Compound & Symmetry & Functional & Smallest principal value of unscreened ħω_p [eV] \\
\hline
monoclinic Ca₂Ni₃Pt₂ & C2/m & ML-r2SCAN & 2.50 \\
monoclinic LiZr₄Zn₇ & P2/m & ML-r2SCAN & 1.94 \\
rhombohedral La₃NbInO₄ & R3̄m & ML-r2SCAN & 0.70 \\
tetragonal Sr₂InCo₂Sn₃Rh₂ & P4̄m2 & ML-r2SCAN & 2.13 \\
tetragonal Nb₂Cr₄CuPt₆Au₂ & I4mm & ML-r2SCAN & 1.52 \\
Y5Ir4Co & P4/mmm & ML-r2SCAN & 3.30 \\
trigonal Ca₂Ga₄Ni₃Pd₉RuPt & P3m1 & ML-r2SCAN & 2.11 \\
trigonal KBa₆Tl₂Pd₁₈I₃ & P321 & ML-r2SCAN & 0.72 \\
orthorhombic Sc₅Si₂P₂ & Cmce & ML-r2SCAN & 1.87 \\
tetragonal Ti₂Ta₂Ir & I4/mmm & ML-r2SCAN & 2.73 \\
MgAg & Pmma & ML-r2SCAN & 7.56 \\
orthorhombic Sr₂Mg₃In₄Ga₃ & Cmm2 & ML-r2SCAN & 2.88 \\